# Properties predicted by machine learning for materials that may not exist (not simulated directly)

ML-r2SCAN shifted to the HSE06 gap run on Fe7O18Ta3 in No. 149 finished: long-wavelength birefringence = 0.058
ML-r2SCAN+rVV10 shifted to the HSE06 gap run on Br5CsK2Sr in No. 71 finished: long-wavelength birefringence = 0.0122
ML-r2SCAN+rVV10 shifted to the HSE06 gap run on CuAsSe2 in Pca21 finished: long-wavelength birefringence = 0.52
ML-r2SCAN shifted to the HSE06 gap run on selenium trioxide in No. 185 finished: long-wavelength birefringence = 0.054
ML-r2SCAN+U+rVV10 shifted to the HSE06 gap run on CrF2GaO2 in No. 25 finished: long-wavelength birefringence = 0.145
ML-r2SCAN+rVV10 shifted to the HSE06 gap run on As2Sn2Te5 in No. 164 finished: long-wavelength birefringence = 0.76
ML-r2SCAN+rVV10 shifted to the HSE06 gap run on Br6CuSn2 in No. 12 finished: long-wavelength birefringence = 0.39
ML-r2SCAN+U shifted to the HSE06 gap run on F34H3Hg3O2V7 in No. 1 finished: long-wavelength birefringence = 0.088
ML-r2SCAN shifted to the HSE06 gap run on LiSF6 in R-3m finished: long-wavelength birefringence = 0.0188
ML-r2SCAN shifted to the HSE06 gap run on O8PbSi2Zr in No. 119 finished: long-wavelength birefringence = 0.103
ML-r2SCAN shifted to the HSE06 gap with spin–orbit coupling run on sodium lanthanum sulfide in No. 166 finished: long-wavelength birefringence = 0.122
ML-r2SCAN shifted to the HSE06 gap with spin–orbit coupling run on BiLiO8W2 in No. 82 finished: long-wavelength birefringence = 0.088
ML-r2SCAN+rVV10 shifted to the HSE06 gap run on C24H38Cu4Cl6S4O4 in No. 2 finished: long-wavelength birefringence = 0.132
ML-r2SCAN+U shifted to the HSE06 gap run on MnO9Sn2Sr3 in No. 164 finished: long-wavelength birefringence = 0.0048
ML-r2SCAN+rVV10 shifted to the HSE06 gap run on F30H26N4S4 in No. 2 finished: long-wavelength birefringence = 0.0153
ML-r2SCAN+U shifted to the HSE06 gap run on F8LiMg2V in No. 65 finished: long-wavelength birefringence = 0.048
ML-r2SCAN+rVV10 shifted to the HSE06 gap run on C10H12Cu2N2O10 in No. 14 finished: long-wavelength birefringence = 0.219
ML-r2SCAN shifted to the HSE06 gap run on Ag3Pb2S6U in No. 12 finished: long-wavelength birefringence = 0.204
ML-r2SCAN+rVV10 shifted to the HSE06 gap run on FrPt2S3 in No. 166 finished: long-wavelength birefringence = 0.51
ML-r2SCAN shifted to the HSE06 gap run on MgNa3O6Ru2 in No. 2 finished: long-wavelength birefringence = 1.19
ML-r2SCAN+rVV10 shifted to the HSE06 gap run on C10H2N4O8Sn3 in No. 15 finished: long-wavelength birefringence = 0.30
ML-r2SCAN shifted to the HSE06 gap run on potassium lanthanum tungstate in No. 15 finished: long-wavelength birefringence = 0.053
ML-r2SCAN shifted to the HSE06 gap run on K2CdThS4 in P2/m finished: long-wavelength birefringence = 0.134
ML-r2SCAN shifted to the HSE06 gap run on Ce2Hg2K4O12Ra2Si in No. 5 finished: long-wavelength birefringence = 0.110